Estimated by a model fitted to DFT

Formula & Space group & System & Method & Migration barrier [eV] \\
\hline
diamond-cubic carbon & No. 227 & carbon-vacancy-assisted migration of carbon-site rhenium, 2- charge state & surrogate r²SCAN & 6.93 \\
wurtzite beryllia & No. 186 & migration of the palladium interstitial, neutral charge state & estimated HSE & 0.62 \\